non-crystalline Sb-Se-As-S (15 at.% Se, 11 at.% As and 8 at.% S, balance Sb) | ML-DFT (r2SCAN) (remark: a learned potential made the glass) | static dielectric constant: 40.2
In0.8125Ga0.1875As0.375P0.625/In0.4375Ga0.5625As0.75Sb0.25 on GaSb(001) | ML-HSE06+SOC (remark: this method failed a lab check) | hole barrier from the first layer into the second: -0.35 eV
TaVO3 (R3c), (11-20) surface | ML-DFT (r2SCAN) | work function: 3.99 eV
non-crystalline hafnium yttrium tantalum oxide (Hf0.47Y0.27Ta0.26O1.995) | ML-r²SCAN+rVV10 (remark: a learned potential made the glass) | formation energy: -3.60 eV/atom